Neither calculated nor measured, every value below is a machine-learned model's estimate of what the named method would find. Some random noise has been added.

Question: For the complex formed by a substitutional vanadium impurity at the B site and a substitutional vanadium impurity at the B site in zincblende BN, what is the pair binding energy (neutral pair from neutral constituents, positive = bound) in surrogate HSE06? Answer: 1.1 eV.
Q: What is the surrogate HSE06 pair binding energy for neutral defects (isolated defects minus complex) for P on O's site next to interstitial Pd in alpha-SnO (P4/nmm)? A: 1.23 eV.
The surrogate HSE06 data give the complex binding energy (energy released on pairing) for neutral defects for a pair made of substitutional barium on the germanium site and substitutional cadmium on the silicon site (Ba(Ge)–Cd(Si)) in zincblende SiGe (modeled as an ordered alloy) as 1.7 eV.
Question: For a single Li interstitial bound to a dopant-vacancy complex of composition Bi3V in diamond cubic Si, what is the trap binding energy (last interstitial only, all species neutral, positive if trapped) in surrogate HSE06? Answer: 0.6 eV.
The surrogate r²SCAN prediction for the interfacial segregation energy (energy at the preferred interface site, taking the semiconductor interior as zero) of Rh2Si (Co2Si type) on SiGe (100) with interstitial Na at the interface (remark: an idealized interface) is -2.1 eV.
Here the relaxed work of adhesion for copper (001) deposited over 1.4e15 B atoms per square centimetre on molybdenum monoboride (112) (α-MoB structure) (remark: this method has passed no lab check, and failed one on pairs that react) is given by surrogate r²SCAN+rVV10 as 3.4 J m⁻².
In surrogate HSE06, the binding energy (positive if they attract) (between neutral defects) associated with Mo in an interstitial position complexed with Sb-site H (Moᵢ–H_Sb) in GaSb is 2.11 eV.
As for a film of rhenium (0001) on titanium dioxide (101) (rutile structure) with F at a coverage of 0.80 ML at the interface (remark: this method failed a lab check: a work of adhesion's change between two substrates), the work of adhesion (energy per area to part the interface into relaxed surfaces, leaving the impurity where the energy is lower) with surrogate r²SCAN+rVV10 comes out at about 0.7 J m⁻².
For hydrogen substituting for carbon complexed with zinc substituting for silicon (HC–ZnSi) in 4H-SiC, the surrogate HSE06 E$_{bind}$ (energy cost of separating the pair) for neutral defects is 2.8 eV.
